a-ZnSiHfInOx (Zn:Si:Hf:In = 32:25:23:20) by ML-r²SCAN+rVV10 (remark: a learned potential made the glass) -> Young's modulus 100 GPa
amorphous Ge64Te36 by ML-r²SCAN+rVV10 (remark: a learned potential made the glass) -> Young's modulus 41.8 GPa